Estimated by a model fitted to DFT

A carbon atom occupying an oxygen site paired with tantalum on the indium site in c-In2O3 was studied in ML-estimated HSE06 (remark: shallow levels aren't counted), where its location of ε(+4/+2) above the valence band edge equals 1.86 eV.
Within ML-HSE06, Y on the Hf sublattice and an interstitial Li atom side by side in monoclinic HfO2 (space group P21/c) (remark: shallow levels aren't counted) is found to have a ε(0/-1) − E_V of 5.58 eV.
Within estimated HSE06, the nearest-neighbour configuration of Mg occupying one Al site and substitutional In on the Al site in wurtzite AlN (remark: shallow levels aren't counted) is found to have a transition level above valence band (0/-1) of 0.73 eV.
Interstitial nickel beside a zinc atom occupying a gallium site in β-Ga2O3 was studied in surrogate HSE06 (remark: shallow levels aren't counted), where its ε(+1/0) − E_V equals 3.02 eV.
Y occupying one Si site with the Al-on-Si substitution as its nearest neighbour in α-quartz SiO2 was studied in ML-HSE06 (remark: shallow levels aren't counted), where its transition level above valence band (+1/0) equals 1.07 eV.
The V_Zn defect directly beside a single K interstitial in wurtzite ZnO was studied in ML-predicted HSE06 (remark: shallow levels aren't counted), where its transition level above valence band (+1/0) equals 0.17 eV.
Within ML-predicted HSE06, a vacant O site paired with the Li_Ge substitutional defect at nearest-neighbour distance in quartz-type GeO2 (remark: shallow levels aren't counted) is found to have a transition level above valence band (+2/+1) of 0.46 eV.
Within ML-predicted HSE06, Al on Zn's site next to Te on O's site in InGaZnO4 (space group P2/m) (an ordered alloy) (remark: shallow levels aren't counted) is found to have a +3/+1 level, VBM-referenced of 0.75 eV.
Within ML-predicted HSE06, the Mg-on-Zr substitution in the first coordination shell of Y on the Zr sublattice in monoclinic ZrO2 (remark: shallow levels aren't counted) is found to have a thermodynamic charge transition level (+1/0) from the valence band of 0.62 eV.
A nearest-neighbor pair of a Zn atom occupying a Zr site and Ta on the Hf site in Hf0.5Zr0.5O2 in hafnia's polar orthorhombic form, with Hf and Zr in alternate (001) planes was studied in surrogate HSE06 (remark: shallow levels aren't counted), where its +1/0 level relative to the VBM equals 0.94 eV.
Within ML-estimated HSE06, interstitial Fe next to interstitial Fe in diamond cubic Si (space group Fd-3m) (remark: shallow levels aren't counted) is found to have a +2/+1 charge-state transition energy above the VBM of 0.39 eV.
Within surrogate HSE06, a complex of Mg in place of one Si atom and Sb in place of one C atom in 4H-SiC (remark: shallow levels aren't counted) is found to have a transition level above valence band (+2/+1) of 0.26 eV.
Within ML-predicted HSE06, a complex of a lithium atom occupying a gallium site and a zirconium atom occupying a gallium site in hexagonal GaN (remark: shallow levels aren't counted) is found to have a ε(0/-1) − E_V of 0.72 eV.
Within ML-estimated HSE06, a Na atom occupying an In site beside Na in place of one In atom in CuAu-type InGaAs2 (an ordered alloy) (remark: shallow levels aren't counted) is found to have a ε(-1/-2) − E_V of 0.26 eV.
Within surrogate HSE06, substitutional I on the O sublattice beside Cd on the La site in hexagonal La2O3 (remark: shallow levels aren't counted) is found to have a E(0/-2) − E_VBM of 4.74 eV.
A single Co interstitial as a nearest neighbour of substitutional Te on the O site in cubic Y2O3 was studied in ML-HSE06 (remark: shallow levels aren't counted), where its ε(+2/+1) above the valence band maximum equals 2.4 eV.